{"formula": "Mg4IrZr2", "sg": "R-3m, #166", "xc": "ML-r2SCAN", "elastic constant C44 [GPa]": 26.4}